# A fitted model's guesses

At the ML-r²SCAN+rVV10 with HSE06 band edges level, Fm-3m Ag(110) on F-43m AlP(110) (remark: this method failed a lab check) shows an Ec − EF at the interface of 0.87 eV.
According to ML-r²SCAN+rVV10 with HSE06 band edges, Fm-3m TiC(100) on P42/nmc ZrO2(100) (remark: this method failed a lab check) has an Ec − EF at the interface of 2.34 eV.
According to ML-r²SCAN+rVV10 with HSE06 band edges, a film of tantalum nitride (101̄0) [P6̄m2] on tetragonal lead titanate (100) (remark: this method failed a lab check) has an Ec − EF at the interface of 0.71 eV.
At the ML-r²SCAN+rVV10 with HSE06 band edges level, Pm-3m NdZn(100) on Ia-3 La2O3(110) (remark: this method failed a lab check; 4f levels left out) shows an Ec − EF at the interface of 0.79 eV.
At the ML-r²SCAN+rVV10 with HSE06 band edges level, Fm-3m Cu(100) on Pnma YScO3(001), fit 2 (remark: this method failed a lab check) shows an Ec − EF at the interface of 3.07 eV.
According to ML-r²SCAN+rVV10 with HSE06 band edges, a film of vanadium dihydride (111) on aluminum nitride (101̄0), coincidence cell 4 (remark: this method failed a lab check) has an Ec − EF at the interface of 2.75 eV.
At the ML-r²SCAN+rVV10 with HSE06 band edges level, a film of tantalum(110) on calcium monophosphide (101̄0) (remark: this method failed a lab check) shows an Ec − EF at the interface of 0.13 eV.
At the ML-r²SCAN+rVV10 with HSE06 band edges level, a film of arsenic(0001) on indium antimonide (110) (remark: this method failed a lab check) shows an Ec − EF at the interface of -0.25 eV.
At the ML-r²SCAN+rVV10 with HSE06 band edges level, a film of PtSb(101̄0) on cubic zirconia(110) (remark: this method failed a lab check) shows an Ec − EF at the interface of 1.93 eV.
According to ML-r²SCAN+rVV10 with HSE06 band edges, a film of erbium(0001) on cadmium telluride (110) (remark: this method failed a lab check; 4f levels left out) has an Ec − EF at the interface of -0.02 eV.
According to ML-r²SCAN+rVV10 with HSE06 band edges, Fm-3m ScAs(100) on P63/mmc SrCuAs(10-10) (remark: this method failed a lab check) has an Ec − EF at the interface of 0.70 eV.
According to ML-r²SCAN+rVV10 with HSE06 band edges, a film of dysprosium dihydride (111) on SrBi₂O₄(100) (remark: this method failed a lab check; 4f levels left out) has an Ec − EF at the interface of 0.19 eV.
At the ML-r²SCAN+rVV10 with HSE06 band edges level, a film of molybdenum phosphide (101̄0) on praseodymium oxysulfide (0001) (remark: this method failed a lab check; 4f levels left out) shows an Ec − EF at the interface of 1.62 eV.
According to ML-r²SCAN+rVV10 with HSE06 band edges, a film of Ti₂AlC(0001) on lanthanum yttrium oxide (100) (remark: this method failed a lab check) has an Ec − EF at the interface of 1.53 eV.
According to ML-r²SCAN+rVV10 with HSE06 band edges, P6/mmm YCo5(10-10) on P42/nmc ZrO2(100) (remark: this method failed a lab check) has an Ec − EF at the interface of 1.31 eV.
According to ML-r²SCAN+rVV10 with HSE06 band edges, a film of ThNi₂(101̄1) on Ba₃Nb₂O₈(0001) (remark: this method failed a lab check) has an Ec − EF at the interface of 0.85 eV.
At the ML-r²SCAN+rVV10 with HSE06 band edges level, a film of lanthanum monoselenide (100) on ruthenium disulfide (100) (remark: this method failed a lab check) shows an Ec − EF at the interface of 0.14 eV.
At the ML-r²SCAN+rVV10 with HSE06 band edges level, a film of TiRu(100) on tellurium(101̄0) (remark: this method failed a lab check) shows an Ec − EF at the interface of 0.35 eV.
At the ML-r²SCAN+rVV10 with HSE06 band edges level, a film of Hf₃Si₂(100) on lanthanum nitride (100) (remark: this method failed a lab check) shows an Ec − EF at the interface of -0.52 eV.
At the ML-r²SCAN+rVV10 with HSE06 band edges level, P4/mmm FePd(001) on P-3m1 CaCd2P2(10-11) (remark: this method failed a lab check) shows an Ec − EF at the interface of 0.54 eV.
At the ML-r²SCAN+rVV10 with HSE06 band edges level, a film of chromium antimonide (101̄1) on zinc chloride (110) (remark: this method failed a lab check) shows an Ec − EF at the interface of 1.63 eV.
At the ML-r²SCAN+rVV10 with HSE06 band edges level, a film of NdGa₂(0001) on zinc aluminum telluride (001) (remark: this method failed a lab check; 4f levels left out) shows an Ec − EF at the interface of 0.81 eV.
At the ML-r²SCAN+rVV10 with HSE06 band edges level, a film of copper(111) on aluminum antimonide (110) (remark: this method failed a lab check) shows an Ec − EF at the interface of 0.86 eV.
According to ML-r²SCAN+rVV10 with HSE06 band edges, a film of hafnium digermanide (010) on BaSiN₂(010) (remark: this method failed a lab check) has an Ec − EF at the interface of 3.60 eV.